P-42_1c Pd4S (100)/Pnma SrHfO3 (010) by ML-r2SCAN+rVV10 with HSE06 band edges (remark: this method failed a lab check) -> barrier height ΦBn 3.1 eV
Cmce Ga(001) on P-3m1 MgI2(0001), fit 2 by ML-r2SCAN+rVV10 with HSE06 band edges (remark: this method failed a lab check) -> barrier height ΦBn 1.4 eV
Cmce CoGe2 (201)/Pn-3m SiC2N4 (111) by ML-r2SCAN+rVV10 with HSE06 band edges (remark: this method failed a lab check) -> barrier height ΦBn 3.2 eV
R32 Ni3Se2 (10-11)/I-42d SiO2 (001) by ML-r2SCAN+rVV10 with HSE06 band edges (remark: this method failed a lab check) -> barrier height ΦBn 3.6 eV